Rough figures, taken from calculations and perturbed at random

zinc-blende ZnS, V_S-Na_Zn / approximate hybrid DFT (HSE06) / association energy (energy cost of separating the pair) for Na_Zn (q = -1) + V_S (q = 0) ⇌ (Na_Zn-V_S) (q = -1): 0.6 eV
quartz (SiO2) (P3_221, No. 154), Mg_Si-C_O / approximate hybrid DFT (HSE06) (remark: C_O–Mg_Si(+2) has rearranged away from the named sites; C_O–Mg_Si(+2) may not be converged; the host may rearrange around Mg_Si(0)) / association energy (energy cost of separating the pair) for C_O (q = +2) + Mg_Si (q = 0) ⇌ (C_O-Mg_Si) (q = +2): 8.54 eV
monoclinic HfO2 (P21/c), S on O's site next to a vacancy of O / approximate hybrid DFT (HSE06) (remark: a level of S_O–v_O may be missing) / association energy (energy cost of separating the pair) for S_O (q = 0) + V_O (q = +1) ⇌ (S_O-V_O) (q = +1): 0.94 eV
zinc-blende SiC, V_C-N_C / approximate hybrid DFT (HSE06) / association energy (energy cost of separating the pair) for N_C (q = +1) + V_C (q = 0) ⇌ (N_C-V_C) (q = +1): 0.18 eV
Ge, Ga_Ge-C_Ge / approximate hybrid DFT (HSE06) / association energy (energy cost of separating the pair) for Fermi energy at the conduction band edge: 0.39 eV
AlN, H_i-Hf_Al / approximate hybrid DFT (HSE06) / association energy (energy cost of separating the pair) for Hf_Al (q = +1) + H_i (q = -1) ⇌ (Hf_Al-H_i) (q = 0): 1.45 eV
ZnSe, V_Se-Li_Zn / approximate hybrid DFT (HSE06) / association energy (energy cost of separating the pair) for Fermi energy at mid-gap: 0.87 eV
beta-Ga2O3 (C2/m, No. 12), Sn_Ga-Si_Ga / approximate hybrid DFT (HSE06) / association energy (energy cost of separating the pair) for neutral pair from neutral constituents: -0.53 eV